Estimates, from a fitted model

For each compound: ML-estimated E_g [eV]; ML-estimated bulk modulus [GPa]; ML-estimated electronic permittivity
RbNiOCr3 0.71, 63, 7.9
Y3SbTe6 0.58, 43, 13.8
Fe0.06In0.94N 1.18, 140, 7.3
Ge(Hg2S3)2 (Cc) 1.76, 41, 7.4
K0.25Na0.75Mg2BCl2O3 7.04, 36, 2.19
Gd6Si2W6O25 1.85, 160, 4.76
Ga7AlP8 2.29, 90, 8.9
Li6Ta3Ag3N8 2.05, 110, 7.2
CsCa0.99Ho0.01Cl3 8.11, 24, 2.64
SnH5CI2.4Br0.6N2 (Amm2) 1.66, 10, 4.00
Pb0.96Mg0.04S 0.53, 53, 17.1
AlBiCu2S4 1.52, 62, 8.4
ZrTl2SnS4 1.38, 35, 9.5
Pr5As1.9P0.1O10Cl 3.72, 90, 3.95
Mg2.1Be0.9Bi2 0.11, 43, 15.4
CsCu0.1Au0.9Se3 1.45, 17, 6.6
EuRbF3 3.03, 41, 2.25
GeS3 2.74, 14, 5.4
Rb13P4N10Cl3 3.01, 26, 2.97
CsHgBSe3 2.25, 17, 5.1
EuCdSiSe4 2.42, 40, 5.9
Cu3Bi0.3Sb0.7S3 (P212121) 1.34, 43, 10.1
Cs4CaS3 3.46, 19, 3.56
LiCu3InSe4 1.35, 52, 6.9